Approximate values: calculated results with some random noise added.

The table lists the approximate r²SCAN ΔEm for 3D migration for Fe_i diffusion in GaSb (q=+1, unpaired electrons: 3) (remark: The search reached its limit of time before it had tried every likely hop, so a lower path is likelier than usual; The lowest form's or the saddle's largest moves, in the smaller cell and then in HSE06, add up to over 0.8 Å, so HSE06's value is less sure) as 0.3 eV.
The approximate HSE06 number for the migration energy barrier along the [0 0 1] direction of Mg_i diffusion in ZrSiO4 (I41/amd, zircon-type, q=+2) is 0.16 eV.
For the ΔEm for 3D migration for Ru_i diffusion in Si (q=0, unpaired electrons: 2) (remark: By the program's test, r2SCAN's top is a crossing of two electronic states, and not a smooth saddle), the approximate HSE06 value is about 1.06 eV.
The ΔEm for 3D migration for C_i diffusion in BeO (P63mc, wurtzite, q=-2), according to approximate HSE06, is about 1.66 eV.
Within the approximate r²SCAN approximation, the ΔEm for 3D migration for O migration by the interstitial mechanism in Ge (Fd-3m, diamond-cubic, charge 0) (remark: At the highest saddle the closed shell isn't the lowest electronic state) takes the value about 1.84 eV.
[approximate r²SCAN] The ΔEm for 3D migration for Mg_i diffusion in AlAs (q=+2) is about 0.8 eV.
System: V_O-mediated C_O diffusion in SiO2 (P3221, α-quartz, q=-2) (remark: The r2SCAN search in the smaller supercell gave a path whose top lies 0.4 eV above this path's highest saddle in that same cell; In r2SCAN a form with the empty site further from the guest, or the host further rearranged, lies up to 0.8 eV below the lowest compact form; The r2SCAN search in 72 sites also met a path whose top is at only about 4.2 eV; The lowest form's or the saddle's largest moves, in the smaller cell and then in HSE06, add up to over 0.8 Å, so HSE06's value is less sure); functional: approximate r²SCAN; migration energy barrier along the [0 0 1] direction: 3.9 eV.
We report the approximate HSE06 barrier to migration along the (1 0 0) plane for H_i diffusion in ZrO2 (P21/c, monoclinic, q=+1) as about 0.6 eV.
The approximate HSE06 functional places the ΔEm for 3D migration for Ti_i diffusion in ZnS (F-43m, zinc-blende, q=+1, unpaired electrons: 3) (remark: If the spin changes on the way, to 1 unpaired electrons, the barrier in r2SCAN could be as low as 1.22 eV; If the spin changes on the way, to 1 unpaired electrons, the barrier in HSE06 could be as low as 1.34 eV) at about 1.34 eV.
According to approximate r²SCAN, the migration energy barrier along the [0 1 0] direction for S_i diffusion in Al2O3 (C2/m, θ-phase, q=-2) equals 2.6 eV.
